README: all listed values are machine-learned estimates of what the stated method would give and should not be cited as calculations or measurements. Some random noise has been added.

What does ML-predicted r2SCAN give for the work of separation (relaxed separated slabs minus the joined interface, per unit area, with the impurity on its preferred side) of the K(110)/anti-CdI2-type Ta2C(01-11) junction incorporating an amount of H equivalent to 1/3 ML (remark: not checked against measurements)? 0.7 J/m2.
As for a layer of Ce(111) on a substrate of C54-type TiSi2(111) with Mg at a coverage of 1/3 ML sandwiched between them (remark: this method has passed no lab check, and failed one on pairs that react), the relaxed separation work (lower of the values for leaving the impurity on the film or on the substrate) with ML-predicted r2SCAN+rVV10 comes out at 2.7 J/m2.
At the ML-predicted r2SCAN+rVV10 level, the impurity-modified work of separation for the Ta(110)/rhombohedral trifluoride-type AlF3(10-10) stack with 1.0e15 atoms/cm² of H between the layers (remark: this method failed a lab check: a work of adhesion's change between two substrates) is about 0.6 J/m2.
The ML-predicted r2SCAN data give the relaxed separation energy per unit area for HfO2(-111) (baddeleyite structure) covered first with 12.2 atoms/nm² of H and then with Pt(001) (remark: not checked against measurements) as 0.13 J/m2.
ML-predicted r2SCAN+rVV10 predicts the film-substrate work of separation (including relaxation, with the impurity remaining on the surface where it is more stable) for CoAl(110) on C54-type TiSi2(111) with 6.7 atoms of Al per square nanometre trapped beneath the film (remark: this method has passed no lab check, and failed one on pairs that react) to be 3.1 J/m².
According to ML-predicted r2SCAN, the work of adhesion (energy per area to part the interface into relaxed surfaces, leaving the impurity where the energy is lower) for Rh(001) in contact with fluorite-type ThO2(111) across an interface containing an amount of H equivalent to 0.80 ML (remark: not checked against measurements) equals about 0.5 J/m².
If you need the relaxed separation work (lower of the values for leaving the impurity on the film or on the substrate) for Tl(0001) on MnP-type PtSi(011) with 1.4e15 N atoms per square centimetre where the two meet (remark: this method has passed no lab check, and failed one on pairs that react), ML-predicted r2SCAN+rVV10 gives 0.46 J/m².
For reference, the ML-predicted r2SCAN interfacial work of separation (both surfaces relaxed, impurity retained by the one that binds it more strongly) for Ni(001) on SrF2(111) (fluorite structure) with 1.3e15 atoms/cm² of Cl between them (remark: not checked against measurements) is 0.2 J/m2.
In the ML-predicted r2SCAN description of NiAl(110) bonded to ZrSi(111) (FeB structure) with 1.2e15 atoms/cm² of Ti in between (remark: not checked against measurements), the impurity-modified work of separation is 3.3 J/m².
For Al(001) deposited over O at a coverage of 1/2 ML on Mg-ended KMgF3(001) (cubic perovskite structure) (remark: not checked against measurements), ML-predicted r2SCAN gives the relaxed work of adhesion as about 0.5 J/m2.
For Cu(111) on V2O5(001) (shcherbinaite structure) with 6.1 atoms of Al per square nanometre trapped beneath the film (remark: this method failed a lab check: a work of adhesion's change between two substrates), the ML-predicted r2SCAN+rVV10 film-substrate work of separation (including relaxation, with the impurity remaining on the surface where it is more stable) is 1.98 J/m2.
With ML-predicted r2SCAN, the impurity-modified work of separation for the Fe(110)/WO3(001) (monoclinic tungsten trioxide structure) interface after the addition of O impurities at 7.4e14 cm⁻² (remark: not checked against measurements) is 0.4 J/m².
Method: ML-predicted r2SCAN+rVV10; property: interfacial work of separation; structure: TiN(001)/CrB-type VB(111) with 7.6e14 atoms/cm² of P between film and substrate (remark: this method has passed no lab check, and failed one on pairs that react); value: about 1.1 J/m².
ML-predicted r2SCAN work of separation (relaxed, with the impurity staying on whichever surface gives the lower energy) for the TiAl(101)/Al-ended 211 MAX-type Ti2AlN(0001) stack with Zr at 12.1 atoms per nm² between the layers (remark: not checked against measurements): 3.0 J/m2.
The ML-predicted r2SCAN number for the film-substrate work of separation (including relaxation, with the impurity remaining on the surface where it is more stable) of an interface holding Cl at 6.5 atoms per nm² between W(110) and orthorhombic perovskite-type CaZrO3(001) (remark: not checked against measurements) is 0.05 J/m2.
The interfacial work of separation that ML-predicted r2SCAN assigns to the Mg(0001)-on-V-ended V3Si(001) (A15 structure) interface carrying O at an areal density of 3.7 nm^-2 (remark: not checked against measurements) is about 0.99 J/m2.
